# Estimates from a network trained on simulations for materials that may not exist

We ran an ML model of the study of adsorption in HSE06 (starting from r2SCAN+rVV10's structures) on the (100) surface plane of monoclinic platinum gold oxide (PtAu<sub>2</sub>O<sub>5</sub>) [P2<sub>1</sub>/c] and found that its DFT-HSE06 adsorption energy of atomic oxygen is 3.52 eV. When rhombohedral Fe<sub>8</sub>GeMn<sub>4</sub>Rh<sub>3</sub> (10-14) [R-3m] is calculated with ML-r²SCAN, the *COOH adsorption energy ΔE from r2SCAN is -1.81 eV. We ran an ML model of the study of adsorption in HSE06 (starting from r2SCAN+rVV10's structures) on the (10-1) surface plane of monoclinic hafnium palladium arsenide (Hf<sub>2</sub>PdAs) [P2<sub>1</sub>/m] and found that its adsorption energy E<sub>ads</sub> of CO calculated with the HSE06 hybrid functional is -1.76 eV. When the (110) surface of Ba2VP4 [I-42d] is calculated with ML-RPBE, the H adsorption energy (RPBE) is -0.17 eV. When the (211) surface plane of cubic nickel silicide (Ni<sub>3</sub>Si) [Pm-3n] is calculated with ML-r²SCAN, the O adsorption energy (r2SCAN) is -0.32 eV. When the (20-1) surface of Zr8O2N3 [C2/m] is calculated with ML-r²SCAN, the O adsorption energy (r2SCAN) is -3.31 eV. When the (10-10) surface of TiNbSn2 [P63/mmc] is calculated with an ML model of the study of adsorption in HSE06+D4 (starting from r2SCAN's structures), the adsorption energy ΔE_F calculated with HSE06+D4 is -2.13 eV. We ran ML-r²SCAN on the (110) surface plane of tetragonal lutetium platinum silicide (LuPt<sub>2</sub>Si<sub>2</sub>) [I4/mmm] and found that its *NH<sub>3</sub> adsorption energy ΔE from r2SCAN is -1.23 eV. When the (0001) surface plane of hexagonal hafnium cobalt boride (HfCo<sub>3</sub>B<sub>2</sub>) [P6/mmm] is calculated with ML-r²SCAN, the H adsorption energy (r2SCAN) is -0.97 eV. When hexagonal CsGe<sub>3</sub>N<sub>6</sub>Se<sub>6</sub>Ta<sub>12</sub> (0001) [P-62m] is calculated with ML-RPBE, the N adsorption energy (RPBE) is 2.41 eV. We ran ML-RPBE on the (141) surface plane of orthorhombic nickel palladium arsenide (NiPd<sub>2</sub>As<sub>2</sub>) [Ibam] and found that its energy of adsorption of CO (GGA-RPBE) is -0.83 eV. We ran ML-r²SCAN on rhombohedral P<sub>2</sub>SeZr<sub>2</sub> (0001) [R-3m] and found that its *CO adsorption energy ΔE from r2SCAN is -0.34 eV. We ran an ML model of the study of adsorption in HSE06 (starting from r2SCAN's structures) on the (010) surface of HfTi6Bi [Amm2] and found that its DFT-HSE06 adsorption energy of atomic oxygen is -3.57 eV. We ran ML-r²SCAN on the (100) surface plane of cubic hafnium carbide (HfC) [Fm-3m] and found that its O adsorption energy (r2SCAN) is -0.01 eV. We ran ML-RPBE on tetragonal Sc-Ga-Na compound Sc<sub>2</sub>GaNa<sub>3</sub> (112) [I-42d] and found that its energy of adsorption of CH<sub>3</sub> (GGA-RPBE) is 0.28 eV. When the (10-14) surface of Si20Ni12GeSb3 [R-3m] is calculated with an ML model of the study of adsorption in HSE06+D4 (starting from r2SCAN+rVV10's structures), the adsorption energy ΔE_O calculated with HSE06+D4 is -0.83 eV. We ran ML-RPBE on the (01-18) surface of SrPtGe2 [R-3m] and found that its H adsorption energy (RPBE) is -0.11 eV. We ran an ML model of the study of adsorption in HSE06+D4 (starting from r2SCAN+rVV10's structures) on the (103) surface plane of tetragonal thallium copper sulfide (TlCu<sub>6</sub>S<sub>4</sub>) [I4/mmm] and found that its adsorption energy ΔE_H calculated with HSE06+D4 is -0.07 eV. When tetragonal Ta-W-Ni compound TaWNi<sub>14</sub> (001) [P4/mmm] is calculated with ML-RPBE, the S adsorption energy (RPBE) is -2.19 eV. When the (10-14) surface plane of trigonal silver lanthanum oxide (AgLaO<sub>2</sub>) [P3<sub>1</sub>21] is calculated with an ML model of the study of adsorption in HSE06+D4 (starting from r2SCAN's structures), the ΔE<sub>ads</sub>(OH) at the HSE06-D4 level is 0.61 eV. We ran an ML model of the study of adsorption in HSE06+D4 (starting from r2SCAN's structures) on the (010) surface plane of orthorhombic yttrium cobalt silicide (Y<sub>3</sub>Co<sub>3</sub>Si) [Cmcm] and found that its ΔE<sub>ads</sub>(OH) at the HSE06-D4 level is -2.21 eV. We ran ML-BEEF-vdW, on RPBE's structures on tetragonal La<sub>3</sub>N<sub>4</sub>P<sub>2</sub>V<sub>2</sub> (001) [I4/mmm] and found that its energy of adsorption E<sub>ad</sub> of hydrogen at the BEEF-vdW level is 0.51 eV. We ran an ML model of the study of adsorption in HSE06 (starting from r2SCAN+rVV10's structures) on the (111) surface of AgSnSiS4 [P213] and found that its DFT-HSE06 adsorption energy of atomic hydrogen is -0.45 eV. We ran an ML model of the study of adsorption in HSE06+D4 (starting from r2SCAN's structures) on tetragonal Cu-Co compound Cu<sub>3</sub>Co (001) [P4/nmm] and found that its adsorption energy ΔE_O calculated with HSE06+D4 is 0.72 eV. We ran ML-r²SCAN on the (20-21) surface plane of hexagonal zirconium osmium germanide (ZrOsGe) [P-62m] and found that its H adsorption energy (r2SCAN) is -1.30 eV. When orthorhombic AsFe<sub>2</sub>LaN (023) [Cmcm] is calculated with an ML model of the study of adsorption in HSE06+D4 (starting from r2SCAN's structures), the adsorption energy ΔE_H calculated with HSE06+D4 is -0.96 eV. We ran ML-BEEF-vdW, on RPBE's structures on the (102) surface plane of tetragonal indium aluminum antimonide (In<sub>3</sub>AlSb<sub>4</sub>) [I-42m] and found that its E<sub>ads</sub> of OH (BEEF-vdW) is -0.40 eV. We ran an ML model of the study of adsorption in HSE06 (starting from r2SCAN's structures) on the (111) surface of C3H5NO3 [P21/c] and found that its DFT-HSE06 adsorption energy of atomic fluorine is 1.18 eV. We ran ML-RPBE on the (110) surface of Zr3O3N2 [Cmcm] and found that its H adsorption energy (RPBE) is 0.41 eV. We ran ML-r²SCAN on tetragonal SeSiTh (001) [I4/mmm] and found that its *OH adsorption energy ΔE from r2SCAN is 0.21 eV. When the (010) surface of SiNi2Sn3Au [P2/c] is calculated with ML-RPBE, the C adsorption energy (RPBE) is 3.57 eV. When orthorhombic Ba-Mg compound Ba<sub>5</sub>Mg (001) [Fmmm] is calculated with ML-RPBE, the N adsorption energy (RPBE) is -1.02 eV.